Calculated results with some random noise added

Compound	Space group	Case	Theory	Remark	Result
4H-SiC	P63mc	As on Si's site next to Ga on Si's site	approximate HSE06	-	pair binding energy for Fermi energy at the conduction band edge (positive if bound) 0.65 eV
baddeleyite-type hafnia	-	complex formed by a Ta dopant on a Hf site and a N dopant on an O site	approximate HSE06	N_O–Ta_Hf(+6) has rearranged away from the named sites; N_O–Ta_Hf(+6) may not be converged; the host may rearrange around N_O–Ta_Hf(+5)	(6+/5+) level's depth below the conduction band minimum 4.92 eV